Neural-network predictions for materials that may not exist (not calculations):

Cr4CdS8 (F-43m)
functional: ML-DFT-r2SCAN
imaginary part of the interband dielectric function at 0.5 eV: 21.1

Al6TiHf (P4/mmm)
functional: ML-DFT-r2SCAN
characteristic Debye temperature Θ: 546 K